Predictions of a model fitted to DFT

Formula & Space group & System & Theory & Remark & Result \\
\hline
Al0.625Ga0.375Sb/In0.125Al0.875Sb on GaSb(001) & - & - & ML-HSE06 + spin-orbit coupling & this method failed a lab check & conduction-band edge of In0.125Al0.875Sb above that of Al0.625Ga0.375Sb -0.02 eV \\
(Ag,Zr)Ox-inserted amorphous SiO2/HfO2 at a cation dose of 10.9×10¹⁴ cm⁻² (50% Ag, 50% Zr) & - & - & ML-DFT-r2SCAN & a learned potential made the glass; this method failed a lab check; the HfO2 is largely crystalline & Vth shift -0.677 V \\
Y4Sc2O9 & #14 & Y vacancy & ML-r2SCAN with HSE06 band edges & further charges may be stable & (+/0) donor level above the valence band 1.25 eV \\
Ca2Ni2P2N & #12 & - & ML-DFT-r2SCAN & - & ΔEf -0.91 eV atom⁻¹ \\
Fm-3m NdSe(100) on P3121 AlPO4(10-10), fit 2 & - & - & ML-r2SCAN+rVV10 with HSE06 band edges & this method failed a lab check; 4f levels left out & n-SBH 0.78 eV \\
Hg16Cd15PdO16Se16 & #1 & (111) face & ML-DFT-r2SCAN & - & WF 5.24 eV \\
PbZrxTi1−xO3 (x = 0.25)/Ba0.5Sr0.5Zr0.25Ti0.75O3 heterojunction, (001) orientation, at the in-plane lattice constant of La0.5Y0.5ScO3 & - & - & an ML model of a dielectric-dependent hybrid + spin-orbit coupling & this method failed a lab check & conduction-band edge of Ba0.5Sr0.5Zr0.25Ti0.75O3 above that of PbZr0.25Ti0.75O3 0.14 eV \\
P4/mbm KAlF4(001)/Immm K2PtS2(011) & - & - & ML-r2SCAN+rVV10 with HSE06 band edges & - & valence-band edge of KAlF4 above that of K2PtS2 -5.63 eV \\